# Learned estimates of DFT results for possibly hypothetical materials (not first-principles results)

1. (112)-oriented Ti$_3$Si$_2$AsIr$_3$ surface (P4/mmm, no. 123): ML-r²SCAN E$_{vac}$ − E$_F$ 4.38 eV